Output of a DFT surrogate for real and hypothetical materials (not calculations)

Formula	Functional	Remark	Electron barrier [eV]
monolayer MoSi2N4 on TaN(110)	ML-r²SCAN+rVV10 with HSE06 band edges	this method failed a lab check	-0.01
monolayer SnS contacted by ZrC(100)	ML-r²SCAN+rVV10 with HSE06 band edges	this method failed a lab check	1.19
monolayer GeSe contacted by RuAl(110)	ML-r²SCAN+rVV10 with HSE06 band edges	this method failed a lab check	0.87
monolayer MoS2 contacted by VSe2	ML-r²SCAN+rVV10 with HSE06 band edges	this method failed a lab check	0.99
monolayer TiS3 on PtTe2	ML-r²SCAN+rVV10 with HSE06 band edges	this method failed a lab check	0.27
monolayer h-BN contacted by TiC(100)	ML-r²SCAN+rVV10 with HSE06 band edges	this method failed a lab check	3.08
monolayer GeS contacted by Al(111)	ML-r²SCAN+rVV10 with HSE06 band edges	this method failed a lab check	0.90
monolayer BiOI contacted by ZrSiSe	ML-r²SCAN+rVV10 with HSE06 band edges	this method failed a lab check	0.11
monolayer ZrS2 contacted by Ti3C2Cl2	ML-r²SCAN+rVV10 with HSE06 band edges	this method failed a lab check	0.25
monolayer PtSe2 contacted by VN(100)	ML-r²SCAN+rVV10 with HSE06 band edges	this method failed a lab check	0.52
monolayer InSe on Pb(111)	ML-r²SCAN+rVV10 with HSE06 band edges	this method failed a lab check	0.09
monolayer MoSe2 contacted by Pb(111)	ML-r²SCAN+rVV10 with HSE06 band edges	this method failed a lab check	0.48
monolayer PbI2 contacted by TaN(110)	ML-r²SCAN+rVV10 with HSE06 band edges	this method failed a lab check	1.04
monolayer PtS2 contacted by Au(110)	ML-r²SCAN+rVV10 with HSE06 band edges	this method failed a lab check	0.84
monolayer SnSe2 on VSe2	ML-r²SCAN+rVV10 with HSE06 band edges	this method failed a lab check	0.26
monolayer ZrNCl contacted by Zn(0001)	ML-r²SCAN+rVV10 with HSE06 band edges	this method failed a lab check	0.20
monolayer SnSe2 contacted by IrO2(110)	ML-r²SCAN+rVV10 with HSE06 band edges	this method failed a lab check	0.49
monolayer ZrNCl contacted by ZrSiTe	ML-r²SCAN+rVV10 with HSE06 band edges	this method failed a lab check	0.34
monolayer α-In2Se3 (octahedral In down) contacted by Cu(100)	ML-r²SCAN+rVV10 with HSE06 band edges	this method failed a lab check	-0.44
monolayer α-In2Se3 (octahedral In down) contacted by Rh(100)	ML-r²SCAN+rVV10 with HSE06 band edges	this method failed a lab check	-0.05
monolayer PdSe2 contacted by ZrTe2	ML-r²SCAN+rVV10 with HSE06 band edges	this method failed a lab check	1.29
monolayer HfSe2 contacted by Y(0001)	ML-r²SCAN+rVV10 with HSE06 band edges	this method failed a lab check	0.17
monolayer ZrS2 contacted by ZrSiSe	ML-r²SCAN+rVV10 with HSE06 band edges	this method failed a lab check	0.28
monolayer ZrS3 contacted by HfN(100)	ML-r²SCAN+rVV10 with HSE06 band edges	this method failed a lab check	0.14
monolayer α-In2Se3 (tetrahedral In down) contacted by ZrSiS	ML-r²SCAN+rVV10 with HSE06 band edges	this method failed a lab check	0.77
monolayer ZrNCl contacted by ZrTe2	ML-r²SCAN+rVV10 with HSE06 band edges	this method failed a lab check	0.40
monolayer PbI2 contacted by Ta(110)	ML-r²SCAN+rVV10 with HSE06 band edges	this method failed a lab check	1.12
monolayer HfS2 contacted by As(0001)	ML-r²SCAN+rVV10 with HSE06 band edges	this method failed a lab check	0.24
monolayer MoTe2 contacted by Pt3Sn(111)	ML-r²SCAN+rVV10 with HSE06 band edges	this method failed a lab check	0.67
monolayer phosphorene contacted by TaSe2	ML-r²SCAN+rVV10 with HSE06 band edges	this method failed a lab check	1.33
monolayer SnO contacted by Rh(100)	ML-r²SCAN+rVV10 with HSE06 band edges	this method failed a lab check	2.08
monolayer PtSe2 contacted by Sn(101)	ML-r²SCAN+rVV10 with HSE06 band edges	this method failed a lab check	0.73